β-Al1.5Ga0.5O3/β-AlIn0.25Ga0.75O3 heterojunction on β-Al1.25Ga0.75O3(001) by an ML model of a dielectric-dependent hybrid+SOC (remark: this method failed a lab check) → conduction band lineup (β-AlIn0.25Ga0.75O3 measured from β-Al1.5Ga0.5O3) -0.89 eV
Se0.54Ga0.25Ge0.12Al0.09 glass by an ML model of a learned potential → ρ_mass 4.45 g/cm3
B2N4Sr3 (#65), neutral N monovacancy (VN), N-rich by ML-r²SCAN → defect formation enthalpy ΔH_f 3.77 eV
W5Si3/ZnO(10-10) metal-semiconductor junction by ML-r²SCAN with HSE06 band edges (remark: this method failed a lab check) → n-type Schottky barrier -0.11 eV
Si (silicon) (#141), dilute Bi impurity by ML-r²SCAN → ΔH_sol (elemental solute reference) 2.13 eV
YbFe3Bi8O18 (P1) by ML-r²SCAN+U and HSE06 → high-frequency dielectric constant 5.17
CuPd10Rh5Y2 (#42) by ML-PBEsol → K_0 187 GPa
Fe22GeHfSi7Zr14 (#99) by ML-r²SCAN, from the Fermi surface → mean plasma energy ħω_p 1.90 eV
Ga3N21SiTa10 (#186) by ML-HSE06 → estimated E_gap 1.89 eV
InMg2N4P (#31), Sn atom occupying an In lattice site (SnIn) by ML-DD-RSH-CAM (remark: further charges may be stable) → acceptor level (0/−) above E_v 3.77 eV
BaMnTe2 (#62), Mn interstitial (Mn_i) by ML-HSE06 (remark: further charges may be stable) → donor level (+/0) above E_v 1.59 eV
Fm-3m NaBr(100) on Pmmn Cu3Sn(100) by ML-r²SCAN+rVV10 (remark: this method failed a lab check) → work of interfacial separation 0.39 J/m²
In0.75Ga0.25P/AlSb heterojunction on GaAs0.625Sb0.375(001) by ML-HSE06+SOC (remark: this method failed a lab check) → valence band lineup (In0.75Ga0.25P measured from AlSb) -0.94 eV
Ag2CdS4Si (#121), (22-1) face, from the bulk band edges by ML-r²SCAN → VBM depth below vacuum 5.89 eV
NbPd3/SiGe(001) metal-semiconductor junction by ML-r²SCAN → interfacial energy -0.01 J/m²
C4IrN4Y (#87) by ML-r²SCAN, quasi-harmonic to first order → direction-averaged linear expansion coefficient α_L(300 K) computed with the r2SCAN functional 4.6 ×10⁻⁶ K⁻¹
Al0.66B0.34Ox glass by ML-r²SCAN+rVV10 (remark: a learned potential made the glass) → E 119 GPa
In0.8125Al0.125Ga0.0625As/In0.6875Al0.25Ga0.0625P heterojunction on AlAs0.25Sb0.75(001) by ML-HSE06+SOC (remark: this method failed a lab check) → valence band lineup (In0.8125Al0.125Ga0.0625As measured from In0.6875Al0.25Ga0.0625P) 0.25 eV
Sc(0001) on Ti-ended CaTiO3(010) (orthorhombic perovskite structure) by ML-r²SCAN+rVV10 (remark: this method failed a lab check) → work of separation (WoS) 3.04 J/m²
ordered Rb0.5Na2.5Bi (#71), (102) face by ML-r²SCAN+rVV10 → workfunction 2.56 eV
As4Sn2Sr3 (#14), As monovacancy (VAs) by ML-DD-RSH-CAM (remark: further charges may be stable) → acceptor level (0/−) above E_v 1.33 eV
Ca(111) in contact with LiTaO3(11−20) (lithium niobate type) by ML-r²SCAN+rVV10 with HSE06 band edges → n-type Schottky barrier 0.57 eV
largely disordered Tl3Ni/a-Al2O3 interface, with 7 O/nm² at the interface by ML-r²SCAN (remark: a learned potential made the glass; this method failed a lab check) → WF_eff 4.98 eV
ordered Hf0.5Ti0.5O2 (#88) by ML-r²SCAN (remark: without LO-TO splitting) → top zone-centre optical mode 779 cm⁻¹